formula & space group & functional & work function [eV] \\
\hline
InCuCo2MnSi (100) & #99 & ML-r2SCAN & 4.41 \\
Ni2CaSi (011) & #59 & ML-r2SCAN & 3.62 \\